The numbers that follow are not calculations or measurements: all are machine-learned estimates of what the specified method would give. Some random noise has been added.

System: a defect pair in rutile TiO2 with B occupying one Ti site next to the Ta-on-Ti substitution (remark: all defects neutral); functional: ML-estimated HSE06; pairwise binding energy: 2.88 eV.
With ML-estimated HSE06, the pair binding energy for the 1NN complex of Ti on the Cd sublattice with one S atom in an interstitial position in CdTe (remark: all defects neutral) is about 2.4 eV.
The ML-estimated HSE06 prediction for the neutral-pair binding energy (positive when the pair is more stable than its separate neutral parts) of a complex of a single Zn atom replacing Si and an interstitial Ru atom at nearest-neighbour separation in Si2N2O is 5.35 eV.
The pair binding energy obtained with ML-estimated HSE06 for the 1NN complex of the Na_i defect with a single Mo atom replacing Al in Al2O3 (R-3c) (remark: all defects neutral) is 1.2 eV.
